* amorphous Sb68In21Zr11 oxide: ML-r²SCAN+rVV10 (remark: a learned potential made the glass) density 6.04 g/cm³
* cobalt-niobium-silicon-boron metallic glass (66 at.% Co, 11 at.% Nb, 7 at.% Si and 16 at.% B): ML-r2SCAN meta-GGA (remark: a learned potential made the glass) density 8.19 g/cm³
* amorphous Ni58Fe25B17: ML-r2SCAN meta-GGA (remark: a learned potential made the glass) density 8.15 g/cm³
* a-Zr₂₁.₇Y₁₇.₇O₄₁.₈N₁₈.₈: ML-r²SCAN+rVV10 (remark: a learned potential made the glass) density 5.32 g/cm³
* amorphous Co55Fe17Hf20P8: ML-r2SCAN meta-GGA (remark: a learned potential made the glass) density 10.26 g/cm³
* amorphous Al50Co32Hf11Sr7 oxide: ML-r²SCAN+rVV10 (remark: a learned potential made the glass) density 4.86 g/cm³
* a-Si₂₉.₃Al₆.₈Sr₆.₄O₂₂.₄N₃₅.₁: ML-r²SCAN+rVV10 (remark: a learned potential made the glass) density 3.19 g/cm³
* a-Y-Zr-Al-O (cation ratio Y:Zr:Al = 37:32:31): ML-r²SCAN+rVV10 (remark: a learned potential made the glass) density 4.76 g/cm³
* tungsten-silicon metallic glass (74 at.% W and 26 at.% Si): ML-r2SCAN meta-GGA (remark: a learned potential made the glass) density 15.69 g/cm³
* amorphous K51Si34P15 oxide: ML-r²SCAN+rVV10 (remark: a learned potential made the glass) density 2.49 g/cm³
* amorphous Al15Ge16Te49Se20: ML-r²SCAN+rVV10 (remark: a learned potential made the glass) density 4.91 g/cm³
* a-Ca-Si-Zr-Ge-O (cation ratio Ca:Si:Zr:Ge = 39:31:15:15): ML-r²SCAN+rVV10 (remark: a learned potential made the glass) density 3.45 g/cm³
* amorphous Sn55Ga25Al20 oxide: ML-r²SCAN+rVV10 (remark: a learned potential made the glass) density 5.81 g/cm³
* a-ZTO (Sn:Zn = 81:19): ML-r²SCAN+rVV10 (remark: a learned potential made the glass) density 6.46 g/cm³
* amorphous antimony-phosphorus-selenium (31 at.% Sb, 13 at.% P and 56 at.% Se): ML-r²SCAN+rVV10 (remark: a learned potential made the glass) density 4.84 g/cm³
* amorphous Au35Hf33Zn32 oxide: ML-r²SCAN+rVV10 (remark: a learned potential made the glass) density 8.69 g/cm³
* amorphous Ge9Sb68S23: ML-r²SCAN+rVV10 (remark: a learned potential made the glass) density 5.35 g/cm³
* a-Si₂₇Al₁₅.₂O₂₀.₃N₃₇.₆: ML-r²SCAN+rVV10 (remark: a learned potential made the glass) density 2.98 g/cm³
* a-Ge-Si-B-O (cation ratio Ge:Si:B = 54:24:22): ML-r²SCAN+rVV10 (remark: a learned potential made the glass) density 2.98 g/cm³
* amorphous In62Ge22Pb16 oxide: ML-r²SCAN+rVV10 (remark: a learned potential made the glass) density 6.58 g/cm³
* iron-hafnium-aluminum metallic glass (83 at.% Fe, 11 at.% Hf and 6 at.% Al): ML-r2SCAN meta-GGA (remark: a learned potential made the glass) density 8.56 g/cm³
* a-Al-La-Si-O (cation ratio Al:La:Si = 59:22:19): ML-r²SCAN+rVV10 (remark: a learned potential made the glass) density 3.86 g/cm³
* a-(Sn₀.₈₉Si₀.₁₁)O₂: ML-r²SCAN+rVV10 (remark: a learned potential made the glass) density 6.10 g/cm³
* a-B-Ti-Si-Ge-O (cation ratio B:Ti:Si:Ge = 36:27:25:12): ML-r²SCAN+rVV10 (remark: a learned potential made the glass) density 2.67 g/cm³
* amorphous Si67B19Al14 oxynitride with 42% N: ML-r²SCAN+rVV10 (remark: a learned potential made the glass) density 2.58 g/cm³
* a-Al₂₈.₄Y₁₂.₃Si₆.₆O₈.₉N₄₃.₇: ML-r²SCAN+rVV10 (remark: a learned potential made the glass) density 3.78 g/cm³
* a-Zn-Sn-W-O (cation ratio Zn:Sn:W = 74:19:7): ML-r²SCAN+rVV10 (remark: a learned potential made the glass) density 6.12 g/cm³
* amorphous Si48P28Ta24 oxide: ML-r²SCAN+rVV10 (remark: a learned potential made the glass) density 3.57 g/cm³
* iron-tungsten-boron metallic glass (68 at.% Fe, 11 at.% W and 21 at.% B): ML-r2SCAN meta-GGA (remark: a learned potential made the glass) density 9.20 g/cm³
* amorphous germanium-arsenic-tellurium (53 at.% Ge, 5 at.% As and 42 at.% Te): ML-r²SCAN+rVV10 (remark: a learned potential made the glass) density 5.46 g/cm³
* amorphous Al25In6Te59Se10: ML-r²SCAN+rVV10 (remark: a learned potential made the glass) density 4.91 g/cm³
* amorphous Si38Al37Zr25 oxynitride with 12% N: ML-r²SCAN+rVV10 (remark: a learned potential made the glass) density 3.49 g/cm³